{"compound": "Ba2P2S6", "space_group": "P-1, #2", "method": "ML-r2SCAN and r2SCAN+rVV10", "optical permittivity ε_opt": 4.6}
{"compound": "non-crystalline Si0.74P0.18Al0.08O2.05", "method": "ML-r2SCAN+rVV10", "remark": "a learned potential made the glass", "Young's modulus of elasticity [GPa]": 64}
{"compound": "In0.5625Al0.375Ga0.0625As/Cd0.3125Mg0.6875Se0.875Te0.125 on a (001) MgS substrate", "method": "ML-HSE06+SOC", "remark": "this method failed a lab check", "ΔE_c (Cd0.3125Mg0.6875Se0.875Te0.125 relative to In0.5625Al0.375Ga0.0625As) [eV]": 0.1}
{"compound": "Pd5V6Zn", "space_group": "P3m1, #156", "method": "ML-r²SCAN", "formation energy per atom [eV per atom]": -0.2}
{"compound": "Ba3Rh2O9", "space_group": "Cmcm, #63", "method": "ML-r²SCAN", "formation energy per atom [eV per atom]": -1.8}
{"compound": "FeSc3O6", "space_group": "P21/m", "system": "(30-1) surface, from the bulk band edges", "method": "ML-r²SCAN", "ionization energy [eV]": 6.6}
{"compound": "SnGe2Br6", "space_group": "P-3m1, #164", "method": "ML-r2SCAN+rVV10", "predicted band gap E_g [eV]": 2.1}
{"compound": "BaSrBi4O8", "space_group": "R-3m, #166", "method": "ML-HSE06", "predicted band gap E_g [eV]": 2.9}
{"compound": "Bi7AlO12", "space_group": "P-1", "system": "interstitial O", "method": "ML-HSE06", "remark": "further charges may be stable", "(1+/0) CTL above the VBM [eV]": 0.7}
{"compound": "rhombohedral RbHoSe2(0001) covered by hexagonal AlN(10-10)", "method": "ML-r2SCAN+rVV10", "remark": "this method failed a lab check", "work of interfacial separation [J m⁻²]": 0.2}
{"compound": "SrCaLaGa2", "space_group": "P-42m", "method": "ML-r²SCAN", "resistivity ρ at 300 K [μΩ·cm]": 109}
{"compound": "technetium in aluminum at 500 K", "method": "ML-r²SCAN", "ΔG_seg at grain boundaries [eV]": -0.3}